Output of a DFT surrogate for real and hypothetical materials (not simulated directly):

formula  method  remark  result
KNb0.75Ta0.25O3–KTaO3 heterointerface on a (001) Sr0.5Pb0.5SnO3 substrate  an ML model of a dielectric-dependent hybrid + spin-orbit coupling  this method failed a lab check  conduction band offset ΔEc (positive if lower in KTa0.25Nb0.75O3) 0.57 eV
LaAl0.25Sc0.75O3/YLuO3 on Sr0.5Pb0.5TiO3(001)  an ML model of a dielectric-dependent hybrid + spin-orbit coupling  this method failed a lab check  conduction band offset ΔEc (positive if lower in LaAl0.25Sc0.75O3) 0.42 eV